Estimates, from a fitted model

Each compound, then its ML-estimated refractive index n
Fe2 Mg1 Se4 is 3.35
F2 Mo2 O5 is 2.02
Na18Li3Tb2I3O24 is 1.71
H2 Na2 O5 Se1 is 1.50
C1 O4 Ti1 is 2.06
Ga5 O12 Tm3 is 1.93
La4 Li6 O12 Zn3 is 1.98
SrPdF6 is 1.63
SrAl2(GeO4)2 is 1.63
Br1 H3 Sr2 is 2.02
F2 Mg3 Mn1 O4 (Pnma, no. 62) is 1.86
BeCd2As2 (P-3m1) is 3.83
Cl6 H8 O2 Sn1 (P-3m1, no. 164) is 1.66
B2 Cs6 F1 O6 Rb1 is 1.65
GaS<sub>0.3</sub>Se<sub>0.7</sub> is 2.81
CdS0.01O0.99 is 2.45
Rb2SnF6 is 1.42
O12 Rb2 S3 Sr2 is 1.56
Ag7Rb3Pb2O9 is 2.31
Zn0.986Te0.755Sb0.1295As0.1295 is 3.04
Cl6 H8 O2 Pd1 is 1.69
Cl6 Pb1 Tl2 is 2.00
Ce1 Ga1 In1 O12 Te3 is 2.00
Cl6K2Ru is 1.86